Estimated by a model fitted to DFT

## diamond-cubic germanium, Li–vacancy pair moving on the Ge sublattice, q = -1
estimated HSE06 results
migration barrier: 1.29 eV